Estimates for ideal, clean interfaces

When the fcc Rh(100)/orthorhombic ZnGeN₂(010) interface is calculated with estimated r2SCAN+rVV10 (remark: this method failed a lab check: work of separation), the work of separation (WoS) is 3.08 J/m2. When the fcc Ag(111)/cubic C(100) interface is calculated with estimated r2SCAN+rVV10 (remark: this method failed a lab check: work of separation), the work of separation (WoS) is 1.61 J/m2. When the hexagonal GaS(0001)/orthorhombic MgB₇(001) interface is calculated with estimated r2SCAN+rVV10, the work of separation (WoS) is 0.42 J/m2. When the hcp Tl(10-10)/orthorhombic Pd₃S(001) interface is calculated with estimated r2SCAN+rVV10, the work of separation (WoS) is 2.12 J/m2.